- Ca2SnO4 [#55], La dopant on a Ca site: ML-r2SCAN with HSE06 band edges (remark: further charges may be stable) ε(+/0) − Ev 4.4 eV
- CoP4O12 [#15]: ML-HSE06 electronic part of the relative permittivity (εel) 3.4
- Na2ZrTe3 [#26]: ML-r2SCAN effective mass of holes 0.5 m0
- Sc3Pt4In4 [#71], neutral In-site vacancy, in the indium-rich limit: ML-r2SCAN formation enthalpy 1.5 eV